Estimated by a model fitted to DFT

hexagonal Hf3Al3C5(0001)/tetragonal Na2HgO2(001) stack | ML-predicted r2SCAN+rVV10 (remark: this method failed a lab check: work of separation) | separation work: 2.81 J m⁻²
C40 NbGe2(0001)/cubic GaSb(110) stack | ML-predicted r2SCAN+rVV10 (remark: this method failed a lab check: work of separation) | separation work: 1.35 J m⁻²
kagome CoSn(20-21)/cubic AuZn(110) stack | ML-predicted r2SCAN+rVV10 | separation work: 2.04 J m⁻²
Ccce AuSn4(001) on Pm-3m VTc(100) | ML-predicted r2SCAN+rVV10 | separation work: 3.3 J m⁻²
fluorite CaF2(111)/cubic Ar(111) stack | ML-predicted r2SCAN+rVV10 | separation work: 0.17 J m⁻²
hexagonal Zr5Si3(10-10)/tetragonal ZnSiAs2(110) stack | ML-predicted r2SCAN+rVV10 (remark: this method failed a lab check: work of separation) | separation work: 2.71 J m⁻²
hexagonal Ho(10-10)/hexagonal PtSn(10-10) stack | ML-predicted r2SCAN+rVV10 | separation work: 3.15 J m⁻²
tetragonal Hf2Si(001)/cubic AgBr(100) stack | ML-predicted r2SCAN+rVV10 (remark: this method failed a lab check: work of separation) | separation work: 2.35 J m⁻²
Fm-3m Rh2P(110) on P42/mnm MgF2(110) | ML-predicted r2SCAN+rVV10 (remark: this method failed a lab check: work of separation) | separation work: 0.42 J m⁻²
cubic LaCd(110)/fcc Ag(110) stack | ML-predicted r2SCAN+rVV10 | separation work: 2 J m⁻²
Fm-3m Co2FeAl(111) on I41/amd ZrSiO4(100) | ML-predicted r2SCAN+rVV10 (remark: this method failed a lab check: work of separation) | separation work: 1.27 J m⁻²
orthorhombic Fe3Al2Si4(010)/tetragonal MoO2(100) stack | ML-predicted r2SCAN+rVV10 | separation work: 2.19 J m⁻²